Estimated by a model fitted to DFT

interface between Ce(111) and fluorite-type ThO2(110) | surrogate r²SCAN+rVV10 (remark: this method failed a lab check: a work of adhesion's change between two substrates) | interface separation energy: 1.78 J/m2
MoC(10-10) on a cubic CuI(110) substrate | surrogate r²SCAN+rVV10 (remark: this method failed a lab check: work of separation) | work of separation per unit area: 1.12 J/m2
interface between Mg(0001) and Ca-ended orthorhombic perovskite-type CaSnO3(010) | surrogate r²SCAN+rVV10 (remark: this method failed a lab check: a work of adhesion's change between two substrates) | interface separation energy: 1.05 J/m2
PdAs2(111) on a Zr2InN(0001) substrate | surrogate r²SCAN+rVV10 | work of separation per unit area: 3.84 J/m2
interface between Ir(001) and orthorhombic perovskite-type YAlO3(100) | surrogate r²SCAN+rVV10 (remark: this method failed a lab check: a work of adhesion's change between two substrates) | interface separation energy: 1.57 J/m2
TiRe(110) on a B6As(10-11) substrate | surrogate r²SCAN+rVV10 (remark: this method failed a lab check: work of separation) | work of separation per unit area: 4.99 J/m2
CoSn(10-10) on a Ti2InN(0001) substrate | surrogate r²SCAN+rVV10 | work of separation per unit area: 4.38 J/m2
Nb2GaC(0001) on a V3Si(111) substrate | surrogate r²SCAN+rVV10 | work of separation per unit area: 4.31 J/m2